Learned estimates of DFT results (not simulated directly)

When the (001) surface plane of BaSr<sub>4</sub>Fe<sub>5</sub>O<sub>15</sub> (barium strontium iron oxide) (P4/mmm) is calculated with ML-r2SCAN+rVV10, the surface formation energy is 1.25 J m⁻².
We ran ML-HSE06 on a nitrogen-for-phosphorus substitution in As<sub>3</sub>Be<sub>2</sub>Ge<sub>2</sub>P (C2) (remark: further charges may be stable) and found that its charge-state transition level (0/-) referenced to the VBM is 1.15 eV.
When the (010) surface plane of Cu<sub>6</sub>ZnO<sub>4</sub> (copper zinc oxide) (I222) (from the bulk band edges) is calculated with ML-HSE06, the IP is 5.80 eV.
We ran ML-r2SCAN+rVV10 on amorphous B48Al20P20Si12 oxide (remark: a learned potential made the glass) and found that its formation energy is -2.66 eV per atom.
When amorphous Si58B35P7 is calculated with ML-r²SCAN (remark: a learned potential made the glass), the formation energy is 0.18 eV per atom.
When non-crystalline (SiO<sub>2</sub>)<sub>0.684</sub>(Ta<sub>2</sub>O<sub>5</sub>)<sub>0.276</sub>(Sc<sub>2</sub>O<sub>3</sub>)<sub>0.039</sub> is calculated with ML-r²SCAN (remark: a learned potential made the glass), the formation energy is -2.97 eV per atom.
When a LaSi<sub>2</sub> contact to AlGaN<sub>2</sub>(0001) is calculated with ML-r²SCAN, the interface energy is 0.73 J m⁻².
We ran ML-HSE06 + spin-orbit coupling on the interface of GaAsP (6.25% P) with SiGe (81.25% Ge), pseudomorphic on In<sub>0.49</sub>Ga<sub>0.51</sub>As(001) (remark: this method failed a lab check) and found that its barrier height for holes going from GaAs<sub>0.9375</sub>P<sub>0.0625</sub> to Si<sub>0.1875</sub>Ge<sub>0.8125</sub> is -0.40 eV.
When Sc<sub>3</sub>Mn<sub>2</sub>Co<sub>7</sub> intermetallic (R-3m) is calculated with ML-r²SCAN, the predicted band gap is 0.00 eV.
We ran ML-r2SCAN with HSE06 band edges on Ga on Co's site in CoGaO3 (C2/m) (in the growth that favours it most) (remark: further charges may be stable) and found that its formation energy with the Fermi level at midgap is 0.29 eV.
We ran ML-r²SCAN on the Y_Zr–Zr_Y double antisite in YZr<sub>5</sub>Ru<sub>6</sub> intermetallic (Cmmm) (charge: 0) and found that its total energy change on exchanging the positions of two nearby atoms is 0.13 eV.
We ran ML-HSE06 on Bi<sub>2</sub>O<sub>9</sub>Sr<sub>3</sub>Te (P-3c1) and found that its high-frequency dielectric constant is 4.38.
When MgH<sub>12</sub>C<sub>18</sub>I<sub>2</sub>O<sub>8</sub> (P-1) is calculated with ML-r2SCAN+rVV10, the average electron effective mass is 6.6 m_0.
When NbSi2 on AlAs(110) is calculated with ML-r²SCAN, the interface energy is 1.66 J m⁻².
When CHfLuN (10-17) (R3m) is calculated with ML-r²SCAN, the surface formation energy is 2.07 J m⁻².
When Ba<sub>3</sub>Cs<sub>6</sub>Se<sub>2</sub>Te<sub>4</sub> (101) (I-4) is calculated with ML-r2SCAN+rVV10, the surface formation energy is 0.34 J m⁻².